Machine-learning estimates, not calculations

4H-SiC [P63mc], nearest-neighbour configuration of one Na atom in an interstitial position and one Ag atom in place of a host C atom
functional: surrogate HSE06
fixed-charge binding energy for Ag_C(-1) + Na_i(+1) → Ag_C–Na_i(0): 1.22 eV

polar orthorhombic HfO2 [Pca21], nearest-neighbor pair of substitutional nitrogen on the oxygen sublattice and a N_O substitution
functional: ML-predicted HSE06
binding energy for all-neutral constituents: 1.35 eV

InP, Te on the P site paired with a P vacancy in charge state -2, zinc-blende
functional: ML-estimated r2SCAN
migration enthalpy: 2.61 eV

monoclinic ZrO2 [P21/c], substitutional Zn on the Zr site in the first coordination shell of C occupying one O site
functional: ML-estimated HSE06
binding energy (positive if they attract) (C_O(+6) + Zn_Zr(0) → C_O–Zn_Zr(+6)): 1.97 eV

wurtzite GaN, Hf_Ga-V_Ga complex
functional: ML-estimated HSE06
charge-conserving binding energy for Hf_Ga(+1) + v_Ga(-2) → Hf_Ga–v_Ga(-1): 1.49 eV

quartz (SiO2) [P3221], aluminum replacing a silicon atom paired with yttrium at a silicon site
functional: estimated HSE06
defect-pair binding energy for Al_Si(-1) + Y_Si(-1) → Al_Si–Y_Si(-2): -1.18 eV

Hf0.5Zr0.5O2 in hafnia's polar orthorhombic form, with Hf and Zr in alternate (001) planes, nearest-neighbour configuration of an extra N atom between lattice sites and a single Al atom replacing Hf
functional: ML-HSE06
remark: shallow levels aren't counted
transition level below conduction band (+4/+2): 4.38 eV

anatase TiO2, empty O lattice site in the first coordination shell of Na substituting for Ti
functional: ML-estimated HSE06
charge-conserving binding energy for Na_Ti(-1) + v_O(+2) → Na_Ti–v_O(+1): 0.6 eV

CaF2 [Fm-3m], I interstitial [+1], fluorite-type
functional: ML-predicted r2SCAN
migration barrier: 1.16 eV

α-Al2O3, fluorine substituting for oxygen next to lithium substituting for aluminum
functional: surrogate HSE06
binding energy when E_F lies at mid-gap: 1.51 eV

diamond cubic Si, 1NN complex of a single N interstitial with Zn occupying one Si site
functional: estimated HSE06
remark: shallow levels aren't counted
energy of the +1/0 transition above the valence band top: 0.28 eV

quartz-type GeO2, C_i-Cr_i complex
functional: ML-estimated HSE06
energy gain upon C_i(+1) + Cr_i(+1) → C_i–Cr_i(+2): 0.93 eV

YOF [R-3m], vacancy-mediated Sr diffusion, rhombohedral, on Y's site, paired with a vacancy of Y, charge -4
functional: surrogate r2SCAN
long-range migration barrier: 2.94 eV

Ge-I, Au_Ge substitutional defect and one Cu atom in an interstitial position on neighbouring sites
functional: ML-estimated HSE06
pair binding energy for a Fermi level at mid-gap: 0.66 eV

LiTaO3 [R3c], S_O–V_O pair with charge +2, rhombohedral
functional: ML-predicted HSE06
migration enthalpy: 2.03 eV

InGaZnO4 [P2/m], complex of Sn occupying one Zn site and the Sc-on-In substitution at nearest-neighbour separation, an ordered alloy
functional: estimated HSE06
fixed-charge binding energy (q = +2): 0.07 eV